According to an ML model of the study of a defect (r2SCAN+rVV10, against HSE06's band edges), an interstitial Pt atom in cubic Pb1 Se1 [Fm-3m] (remark: further charges may be stable) has a defect formation energy at mid-gap under the most favorable growth conditions of 1.77 eV.